A fitted model's guesses (not calculations):

[ML-RPBE] S1 Zr1(10-10) surface (space group P-6m2, No. 187): E_ad of S using RPBE = -2.85 eV